Machine-learning estimates, not calculations

tetragonal AgIn5Se8(001)/cubic Ge(100) junction by ML-predicted r2SCAN+rVV10 → work of separation W_sep 0.49 J m⁻²
tetragonal MgH2(110)/cubic KCl(100) junction by ML-predicted r2SCAN+rVV10 → work of separation W_sep 0.25 J m⁻²
C15 YRh2(110)/cubic InP(110) junction by ML-predicted r2SCAN+rVV10 (remark: this method failed a lab check: work of separation) → work of separation W_sep 2.7 J m⁻²
P6222 TaGe2(10-10) on Pnma NiSi(001) by ML-predicted r2SCAN+rVV10 → work of separation W_sep 3.25 J m⁻²
interface between Re(0001) and X1 oxyorthosilicate-type La2SiO5(100) by ML-predicted r2SCAN+rVV10 (remark: this method failed a lab check: a work of adhesion's change between two substrates) → work of separation W_sep 1.3 J m⁻²
β-Ta2N(11-2-1)/rhombohedral Bi2Se3(0001) junction by ML-predicted r2SCAN+rVV10 (remark: this method failed a lab check: work of separation) → work of separation W_sep 2.18 J m⁻²
tetragonal W5Si3(100)/tetragonal Nb5Si3(100) junction by ML-predicted r2SCAN+rVV10 → work of separation W_sep 4.64 J m⁻²
rhombohedral Ni3Se2(01-12)/cubic MgRh2O4(110) junction by ML-predicted r2SCAN+rVV10 (remark: this method failed a lab check: work of separation) → work of separation W_sep 1.94 J m⁻²